Crystal & Symmetry & Case & Functional & Remark & Result \\
\hline
Hg0.25Mg0.75Se0.8125Te0.1875/In0.3125Al0.6875As0.1875Sb0.8125 on InAs0.625Sb0.375(110) & - & - & ML-HSE06+SOC & this method failed a lab check & conduction band offset (In0.3125Al0.6875As0.1875Sb0.8125 relative to Hg0.25Mg0.75Se0.8125Te0.1875) 0.72 eV \\
monoclinic Si2PtPbO6 & C2/c & - & ML-r2SCAN & without LO-TO splitting & highest phonon wavenumber at q = 0 (without LO–TO splitting) 1081 1/cm \\
Eu contact to AlN(10-10) & - & - & ML-r2SCAN with HSE06 band edges & this method failed a lab check & Schottky barrier to the conduction band 2.52 eV \\
hexagonal Bi2Ge3O9 & P6_3/m & - & ML-r2SCAN+rVV10 & - & estimated energy band gap 3.71 eV \\
BaRh2Se4 & Pnma & (111) surface & ML-r2SCAN+rVV10 & - & surface energy per unit area 0.94 J/m^2 \\
orthorhombic Nb14Ta7ZrYGe9 & Cmcm & (010) face & ML-r2SCAN+rVV10 & - & work function φ 3.19 eV \\
tetragonal RaBr2F8 & I-4 & - & ML-r2SCAN & - & ε_∞ 2.54 \\
Ga0.57Al0.43O1.5 glass & - & - & ML-r2SCAN & a learned potential made the glass & formation energy per atom (ΔE_f) -2.62 eV/atom \\
Zr2W3Ga4 & Pnma & (010) surface & ML-r2SCAN & - & work function φ 4.38 eV \\
tetragonal Cu2MnGe2 & I4/mmm & interchange of one Cu atom and one Ge atom, charge: 0 & ML-r2SCAN & - & energy cost of swapping two nearby atoms 0.75 eV \\
trigonal Pt2TlSe3 & P-3m1 & P_Se & ML-r2SCAN with HSE06 band edges & further charges may be stable & (+/0) thermodynamic transition level above the valence band edge 0.09 eV \\
hexagonal magnesium selenide (MgSe) & P6_3mc & Va_Se (q = 0), Se-rich & ML-r2SCAN+rVV10 & - & defect formation energy 4.57 eV \\
triclinic Ag2Cu6Al4La3 & P-1 & - & ML-r2SCAN & - & estimated energy band gap 0.00 eV \\
amorphous As44Sb8Ga7Se27Te14 & - & - & ML-r2SCAN+D3 & a learned potential made the glass & formation energy per atom (ΔE_f) -0.04 eV/atom \\
amorphous Ti44Sc27Si16Al13 oxide & - & - & ML-r2SCAN & a learned potential made the glass & estimated electronic gap counting tail states 3.12 eV \\
rhombohedral Bi2CaTe4 & R-3m & - & ML-r2SCAN+rVV10 & - & bulk modulus K 30.3 GPa \\
monoclinic cadmium metavanadate (CdV2O6) & C2/m & Br_O & ML-r2SCAN with HSE06 band edges & further charges may be stable & (+/0) thermodynamic transition level above the valence band edge 2.30 eV \\
amorphous Al50Fe31Ti19 oxide & - & - & ML-r2SCAN & a learned potential made the glass & ε_s 13.6 \\
FeGe3 & Cmce & - & ML-PBEsol & - & electrical resistivity at 300 K 57 micro-ohm cm \\
β-(AlxGa1−x)2O3 (x = 0.25)/β-Sc2O3, strained to β-Al0.5In0.5GaO3 (−201) & - & - & an ML model of a dielectric-dependent hybrid+SOC & this method failed a lab check & valence band offset (β-Al0.5Ga1.5O3 relative to β-Sc2O3) 0.02 eV \\
cubic Li6GePbO9 & P23 & - & ML-r2SCAN & - & bulk modulus K 78 GPa \\
orthorhombic Tm3Sc2O6N & Imm2 & - & ML-r2SCAN & - & average LTC at room temperature excluding isotope scattering, from r2SCAN Boltzmann transport calculations 11.5 W m⁻¹ K⁻¹ \\
cubic AlLaF6 & Fm-3m & - & ML-HSE06 & - & ε_∞ 1.88 \\
rhombohedral W3Zn2O8 & R3m & O_i & ML-HSE06 & further charges may be stable & (0/−) thermodynamic transition level above the valence band edge 1.62 eV \\